Estimated by a model fitted to DFT

| formula | system | method | remark | (+1/0) level measured from the valence band maximum [eV] |
|---|---|---|---|---|
| monoclinic HfO2 | substitutional N on the O sublattice next to a vacancy on the O site | ML-predicted HSE06 | shallow levels aren't counted | 4.04 |